Estimates for ideal, clean interfaces

{"formula": "FeCo(110) [Pm3̄m]/ScSi(111) [Cmcm]", "xc": "ML-r²SCAN+rVV10", "W_sep [J m-2]": 3.3}
{"formula": "KTbS₂(101̄4) [R3̄m]/Mg₂Si(111) [Fm3̄m]", "xc": "ML-r²SCAN+rVV10", "W_sep [J m-2]": 0.8}
{"formula": "MoN(101̄0) [P6₃mc]/NdOBr(001) [P4/nmm]", "xc": "ML-r²SCAN+rVV10", "remark": "this method failed a lab check: work of separation", "W_sep [J m-2]": 0.5}
{"formula": "LaSb(100) [Fm3̄m]/BaB₂Se₆(001) [Cmce]", "xc": "ML-r²SCAN+rVV10", "remark": "this method failed a lab check: work of separation", "W_sep [J m-2]": 0.5}